Surrogate-model predictions

| Crystal | Functional | Interfacial work of separation [J/m^2] |
|---|---|---|
| BaAg<sub>2</sub>(011) deposited on PdCoO<sub>2</sub>(0001) | ML-predicted r2SCAN+rVV10 | 3.08 |
| LiI(110) deposited on Ba<sub>2</sub>ZnN<sub>2</sub>(110) | ML-predicted r2SCAN+rVV10 | 0.48 |